# ML estimates for possibly hypothetical materials (not first-principles results)

ML-r2SCAN+U run on CuGa2O4 (P-6m2) finished: energy of formation = -1.70 eV/atom
ML-r²SCAN run on Rb2Ba(CO3)2 (R-3m) finished: energy of formation = -2.12 eV/atom
ML-r2SCAN+U run on Cr3O4 (R3m) finished: energy of formation = -2.16 eV/atom
ML-HSE06+D3 run on K2CaMgSb2 (P-4m2) finished: predicted band gap = 1.95 eV
ML-r²SCAN run on Al(O) alloy at 700 K finished: free energy of segregation to grain boundaries = -0.31 eV
ML-r²SCAN run on LuCu3Ni3Pd3 (Pmm2), (010) surface finished: work function = 4.55 eV
ML-r2SCAN+rVV10 with HSE06 band edges run on Cu3NbSe4 (100) (P-43m)/Ta2O5 (100) (C2/c) interface finished: valence offset (film less substrate) = 3.33 eV
ML-r²SCAN run on YHf3F15 (P4/nmm) finished: hole mass = 9.3 m_e
ML-HSE run on SrAl2O4 (Fd-3m), substitutional N on the O site (N_O) (remark: further charges may be stable) finished: transition level above valence band (0/-1) = 2.07 eV
ML-r2SCAN+U run on Cu3Mn3Te2O16 (Cm) finished: energy of formation = -1.19 eV/atom
an ML model of a learned potential run on amorphous Sb58Al29Sc13 oxynitride with 21% N finished: density = 4.61 g/cm³
ML-r²SCAN run on interface between Lu3Zr and SiO2 (remark: a learned potential made the glass; this method failed a lab check) finished: effective work function = 3.33 eV
ML-r²SCAN run on interface between Hf and SiO2 (remark: a learned potential made the glass) finished: unrelaxed work of separation = 3.22 J/m²
ML-r²SCAN run on amorphous Sb61Al39 oxide (remark: a learned potential made the glass) finished: predicted gap with tail states = 2.69 eV
ML-r²SCAN run on amorphous Al76Sr18Si6 oxide (remark: a learned potential made the glass) finished: predicted gap with tail states = 4.07 eV
ML-r²SCAN run on La2Ni3Rh (C2/m), (11-1)-oriented surface finished: work function = 2.65 eV